Estimates, from a fitted model

# ML-estimated band gap [eV]
Dy2SnSe5: 0.85
In2GeSe4: 1.44
K1.94N0.06SO4: 6.73
Cs0.96K0.04H3Se2O6: 4.81
Cs2Ag16H8Se0.5O1.5F2: 1.73
Ga32Rh6S21: 1.73
Y0.2Al0.8N: 4.48
Li0.11Na0.89AsSe2: 1.72
TiSiAg2F10: 3.73
MgIn2Se2O2: 2.03
B2Ti2S2O5: 2.06
In4GeC4: 1.18
Ba0.9Ca0.1Y2NiO5: 2.34
CrP2S6: 1.47
CsBiSe1.9O0.1: 0.93
BaIn2GeSe6: 2.11
Sn0.7Ga0.3Sb2Te4: 0.41
Ba3Sn0.96Bi2.04Se8: 0.84
In2.1Zn0.8Ag0.1Te3S: 1.43
Ba2TbInTe5: 1.34
AlCdAsS: 2.23
Mn3W3O10: 1.82
BaCdTeS4: 2.31
MgTi2As0.1P1.9O10 [P21/c]: 3.30
Fe0.3Cd0.7Te2: 0.53
Ga0.69Sb1.31Te0.003: 0.49
Tb3Fe0.1In1.5Al0.1S7: 1.78
KBiTe2: 0.58
FeC3NO3: 3.56
SmAsSe: 0.85
In0.1Al0.9As0.93P0.07: 2.17
Cs3Bi0.3Sb1.7Br9: 2.45